Estimates, from a fitted model

-- ML-estimated formation enthalpy of BeUO4 is -3.2 eV/atom